Surrogate-model predictions

Crystal; Space group; System; Functional; Remark; Result
BAs; F-43m; Hf migration by the vacancy mechanism, zinc-blende, on B's site, paired with a vacancy of B, charge 0; surrogate r2SCAN; -; migration barrier 3.87 eV
o-HfO2; Pca21, orthorhombic; pair made of substitutional zirconium on the hafnium site and substitutional rhenium on the hafnium site; ML-HSE06; -; binding energy (positive if they attract) (Fermi level at the conduction band's bottom) -0.37 eV
bulk 2H-MoS2; -; vanadium hopping between interstitial positions, 1+ charge state; ML-estimated r2SCAN; -; migration barrier 1.07 eV
alpha-Al2O3; -; pair made of substitutional copper on the aluminum site and substitutional calcium on the aluminum site; ML-estimated HSE06; shallow levels aren't counted; transition level above valence band (-1/-2) 2.14 eV
zinc-blende GaSb; F-43m, cubic; pair made of a sodium interstitial defect and substitutional hafnium on the gallium site; surrogate HSE06; -; binding energy (positive if they attract) (Hf_Ga(+1) + Na_i(+1) + 2 e⁻ → Hf_Ga–Na_i(0)) 0.09 eV
WC-type TaN; -; vacancy-mediated palladium diffusion on the nitrogen sublattice; ML-predicted r2SCAN; -; migration barrier 4.69 eV
cubic Y2O3; Ia-3; La on Y's site next to interstitial F; ML-predicted HSE06; -; binding energy (positive if they attract) (La_Y(0) + F_i(-1) → La_Y–F_i(-1)) 0.22 eV
ZrO2; P42/nmc; Au migration by the interstitial mechanism, tetragonal, charge +3; ML-r2SCAN; -; migration barrier 2.26 eV